# Neural-network predictions for known or invented materials (not calculations)

Formula; Space group; Theory; Result
(001)-oriented F6K5Na surface; C2/m; ML-r2SCAN; surface energy 0.34 J/m²
BCr5; I-4m2; ML-r2SCAN; predicted band gap 0.00 eV